# Properties predicted by machine learning for materials that may not exist

crystal	functional	remark	change in threshold voltage [V]
a-SiO2/a-HfO2 heterostructure with a ternary oxide interlayer of 75 cation% Ti and 25 cation% Tc	ML-r2SCAN	a learned potential made the glass; this method failed a lab check; the HfO2 is largely crystalline	-0.24
a-SiO2/a-HfO2 heterostructure with a ternary oxide interlayer of 75 cation% Be and 25 cation% Tb	ML-r2SCAN	a learned potential made the glass; this method failed a lab check; the HfO2 is largely crystalline	-0.09
a-SiO2/a-HfO2 heterostructure with a ternary oxide interlayer of 75 cation% Mo and 25 cation% Ba	ML-r2SCAN	a learned potential made the glass; this method failed a lab check; the HfO2 is largely crystalline	-0.67
a-SiO2/a-HfO2 interface with TlO_x interlayer (Tl dose 3.6×10¹⁴ cm⁻²)	ML-r2SCAN	a learned potential made the glass; this method failed a lab check; the HfO2 is largely crystalline	-1.16
a-SiO2/a-HfO2 heterostructure with a ternary oxide interlayer of 75 cation% In and 25 cation% Sn	ML-r2SCAN	a learned potential made the glass; this method failed a lab check; the HfO2 is largely crystalline	-0.13
a-SiO2/a-HfO2 heterostructure with a ternary oxide interlayer of 75 cation% Pr and 25 cation% Mg	ML-r2SCAN	a learned potential made the glass; this method failed a lab check; the HfO2 is largely crystalline	-0.57
a-SiO2/a-HfO2 heterostructure with a ternary oxide interlayer of 75 cation% B and 25 cation% Th	ML-r2SCAN	a learned potential made the glass; this method failed a lab check; the HfO2 is largely crystalline	-0.26
amorphous SiO2/HfO2 with an oxide layer of 50% In and 50% Sm, at 10.9×10¹⁴ cations/cm²	ML-r2SCAN	a learned potential made the glass; this method failed a lab check; the HfO2 is largely crystalline	-0.32
a-SiO2/a-HfO2 heterostructure with a ternary oxide interlayer of 50 cation% Ba and 50 cation% Ga	ML-r2SCAN	a learned potential made the glass; this method failed a lab check; the HfO2 is largely crystalline	-0.75
a-SiO2/a-HfO2 heterostructure with a ternary oxide interlayer of 75 cation% V and 25 cation% Ho	ML-r2SCAN	a learned potential made the glass; this method failed a lab check; the HfO2 is largely crystalline	-0.20
a-SiO2/a-HfO2 heterostructure with a ternary oxide interlayer of 50 cation% Tb and 50 cation% Ti	ML-r2SCAN	a learned potential made the glass; this method failed a lab check; the HfO2 is largely crystalline	-0.21
amorphous SiO2/HfO2 with an oxide layer of 50% Ca and 50% Pb	ML-r2SCAN	a learned potential made the glass; this method failed a lab check; the HfO2 is largely crystalline	-0.89
amorphous SiO2/HfO2 with an oxide layer of 50% Eu and 50% Pm	ML-r2SCAN	a learned potential made the glass; this method failed a lab check; the HfO2 is largely crystalline	-0.49
amorphous SiO2/HfO2 with an oxide layer of 75% Ti and 25% B	ML-r2SCAN	a learned potential made the glass; this method failed a lab check; the HfO2 is largely crystalline	-0.10
a-SiO2/a-HfO2 interface with SnO_x interlayer (Sn dose 10.9×10¹⁴ cm⁻²)	ML-r2SCAN	a learned potential made the glass; this method failed a lab check; the HfO2 is largely crystalline	-0.02
a-SiO2/a-HfO2 heterostructure with a ternary oxide interlayer of 50 cation% Mg and 50 cation% Th	ML-r2SCAN	a learned potential made the glass; this method failed a lab check; the HfO2 is largely crystalline	-0.34